Q: What does ML-DFT-HSE06 give for rhombohedral Zn9Be2S8 in R3m?
A: The estimated energy band gap is 1.82 eV.

Task: estimate the ML-r2SCAN+rVV10 result for Sr2SBr2 in R-3m.
Answer: elastic shear modulus 11.0 GPa